orthorhombic SrInF₅ [P2₁2₁2₁, no. 19]
functional: ML-r2SCAN with spin–orbit coupling
energy separation of the spin-split valence bands: 0.3 meV

triclinic Cu₂V₃Sb(BiO₄)₆ [P1, no. 1]
functional: ML-r2SCAN+U
C33: 117 GPa

tetragonal Ag₄VSe₄ [I4̄2m, no. 121]
functional: ML-r2SCAN+rVV10
energy by which FM order is favored over the best competing order: 6 meV per magnetic atom

hexagonal UGeSn [P6₃/mmc, no. 194]
functional: ML-DFT (r2SCAN)
lowest plasma frequency ωp: 1.9 eV

monoclinic NiZn₂SeO₆ [C2/c, no. 15]
functional: ML-DFT (r2SCAN)
longitudinal acoustic velocity: 6.5 km s⁻¹

Li6SrBe4Si2Te2Se2 [R-3m]
functional: ML-DD-r2SCANH with spin-orbit coupling
bandgap difference (lowest direct − fundamental, DD-r2SCANH): 0.74 eV

trigonal BaAl₂Ni₄F₁₄ [P3̄c1, no. 165]
functional: ML-r2SCAN+U and HSE06
normal-incidence reflectance below the band gap: 0.039

amorphous Zr84Co16 oxynitride with 42% N
functional: ML-r2SCAN with HSE06's shift
remark: a learned potential made the glass; this method failed a lab check
index of refraction at 633 nm: 2.52

triclinic C₁₆H₁₇FO₄ [P1̄, no. 2]
functional: ML-r2SCAN+rVV10
ΔE to next CB: 0.1 eV

pyrite-type RuSe₂(100) deposited on tetragonal CuInS₂(101)
functional: ML-r2SCAN+rVV10 with HSE06 band edges
CBO (RuSe₂ relative to CuInS₂): -0.3 eV

monoclinic Y₅Sc₂Al₈Ni [P2/c, no. 13]
functional: ML-DFT (r2SCAN)
C12: 48 GPa

Fe2SO4 [R-3]
functional: ML-r2SCAN+U
F_vib(298 K): 44 meV per atom